Estimates from a network trained on simulations for known or invented materials (not simulated directly):

SrAlGeBO6 (P21/c), T/K = 300 by ML-r²SCAN -> lattice thermal conductivity 3.9 W/(m K)
Sc5O (C2/c) by ML-r²SCAN -> Debye temperature 436 K
TaNb6W5 (Immm) by ML-r²SCAN -> interband ε2 (5 eV) 23.0
TiTaMo6 (P4/mmm) by ML-r²SCAN -> interband ε2 (0.75 eV) 39.3
SrPtAl (P213) by ML-r²SCAN -> elastic constant (C12) 59 GPa
Ag2Au3Sn (Imm2) by ML-r²SCAN -> permittivity at 633 nm (ε2) 13.9
Y2Rh3Ti (R-3m) by ML-r²SCAN -> Young's modulus 136 GPa
MgSnVF6 (P-31c) by ML-r2SCAN+U shifted to the HSE06 gap -> estimated onset above band gap 0.279 eV
Hf2MnCo6 (Fmmm) by ML-r²SCAN -> mean phonon frequency 184 cm-1
orthorhombic Cu2MgSiS4(010)/hexagonal BN(0001) by ML-r2SCAN+rVV10 -> interface dipole 0.22 eV
Al2GeTe4 (C2/m) by ML-r2SCAN + spin-orbit coupling -> conduction spin splitting coefficient α 0.0000 eV Å
CrFe3Zn2 (Cmmm) by ML-r²SCAN -> Debye temperature 387 K
BaSrNiSi (R3m) by ML-r2SCAN+rVV10 -> wavelength (dip in reflectance) 492 nm
Cu6NbWAs8 (P-4m2) by ML-r2SCAN+rVV10 -> volume 17.1 Å³ per atom
MgScZnInSe5 (C2/m) by ML-r2SCAN+rVV10 -> estimated least direct gap with spin-orbit coupling 1.01 eV
Pt5InSn (P4/mmm) by ML-r²SCAN -> reflectance (dip in reflectance) 59.5 %